Estimates, from a fitted model

Columns: ML-estimated thermal conductivity [W/mK]; ML-estimated energy of formation [eV/atom]; ML-estimated average atomic volume [Å³ per atom]; ML-estimated Vickers hardness [gigapascals]
Pr2Ho2Lu2Si6O21: 2.71, -3.5, 13.0, 8.6
Sr(GaSe2)2: 1.43, -1.2, 27, 2.23
LiAl2Ag4Br5O3: 0.51, -1.4, 22, 1.45
Ta6TbP11: 4.49, -0.9, 16.6, 9.5
CuBiTe2: 1.03, -0.20, 28, 1.06
Fm-3m Na0.97K0.03F: 11.2, -3.0, 12.7, 0.61
CdGeAsP: 4.43, -0.15, 23, 5.9
Te2Zn3O9: 5.7, -1.5, 11.2, 7.0